Compound & Space group & Method & Result \\
\hline
trigonal YZnRbCl$_6$ & No. 163 & ML-r2SCAN + spin-orbit coupling & r²SCAN bandgap including SOC 5.09 eV \\
trigonal AlZnAgF$_6$ & No. 163 & ML-r2SCAN meta-GGA & specific heat c$_v$ at 298 K 0.592 J g⁻¹ K⁻¹ \\